# Output of a DFT surrogate for possibly hypothetical materials (not first-principles results)

In0.375Al0.625P0.9375Sb0.0625/InxGa1−xAs (x = 0.375) heterojunction, pseudomorphic on AlAs0.875Sb0.125(001) by ML-HSE06 + spin-orbit coupling (remark: this method failed a lab check) => conduction-band edge of In0.375Ga0.625As above that of In0.375Al0.625P0.9375Sb0.0625 -0.46 eV
Si/Si1−xGex (x = 0.125) heterojunction, pseudomorphic on Si0.5Ge0.5(110) by ML-HSE06 + spin-orbit coupling (remark: this method failed a lab check) => conduction-band edge of Si0.875Ge0.125 above that of Si 0.07 eV
InAs0.625P0.1875Sb0.1875/In0.5Ga0.5Sb on InP(001) by ML-HSE06 + spin-orbit coupling (remark: this method failed a lab check) => conduction-band edge of In0.5Ga0.5Sb above that of InAs0.625P0.1875Sb0.1875 0.66 eV
GaAs0.625P0.375/In0.625Ga0.375P on GaAs(001) by ML-HSE06 + spin-orbit coupling (remark: this method failed a lab check) => conduction-band edge of In0.625Ga0.375P above that of GaAs0.625P0.375 -0.18 eV
Ge1−xSnx (x = 0.125)/Si1−xGex (x = 0.1875) heterojunction, pseudomorphic on Ge(001) by ML-HSE06 + spin-orbit coupling (remark: this method failed a lab check) => conduction-band edge of Si0.8125Ge0.1875 above that of Ge0.875Sn0.125 -0.56 eV
In0.1875Al0.5Ga0.3125Sb/AlAs1−xSbx (x = 0.6875) heterojunction, pseudomorphic on In0.5625Al0.4375As(001) by ML-HSE06 + spin-orbit coupling (remark: this method failed a lab check) => conduction-band edge of AlAs0.3125Sb0.6875 above that of In0.1875Al0.5Ga0.3125Sb -0.04 eV
Si1−xGex (x = 0.75)/Si1−xGex (x = 0.3125) heterojunction, pseudomorphic on GaAs(110) by ML-HSE06 + spin-orbit coupling (remark: this method failed a lab check) => conduction-band edge of Si0.6875Ge0.3125 above that of Si0.25Ge0.75 -0.25 eV
InxAl1−xP (x = 0.625)/Ga0.1875Al0.8125As0.125Sb0.875 heterojunction, pseudomorphic on In0.625Al0.375P(001) by ML-HSE06 + spin-orbit coupling (remark: this method failed a lab check) => conduction-band edge of Ga0.1875Al0.8125As0.125Sb0.875 above that of In0.625Al0.375P -0.16 eV
Si1−xGex (x = 0.8125)/Si1−xGex (x = 0.875) heterojunction, pseudomorphic on Si0.25Ge0.75(001) by ML-HSE06 + spin-orbit coupling (remark: this method failed a lab check) => conduction-band edge of Si0.125Ge0.875 above that of Si0.1875Ge0.8125 0.01 eV
InxGa1−xP (x = 0.5)/AlP heterojunction, pseudomorphic on Si0.59Ge0.41(001) by ML-HSE06 + spin-orbit coupling (remark: this method failed a lab check) => conduction-band edge of AlP above that of In0.5Ga0.5P -0.48 eV
InxGa1−xAs (x = 0.9375)/In0.5Al0.1875Ga0.3125As heterojunction, pseudomorphic on InP(001) by ML-HSE06 + spin-orbit coupling (remark: this method failed a lab check) => conduction-band edge of In0.5Al0.1875Ga0.3125As above that of In0.9375Ga0.0625As 0.35 eV
Zn0.875Cd0.125Se0.3125Te0.6875/In0.125Al0.0625Ga0.8125As0.0625Sb0.9375 heterojunction, pseudomorphic on InAs(110) by ML-HSE06 + spin-orbit coupling (remark: this method failed a lab check) => conduction-band edge of In0.125Al0.0625Ga0.8125As0.0625Sb0.9375 above that of Zn0.875Cd0.125Se0.3125Te0.6875 -0.09 eV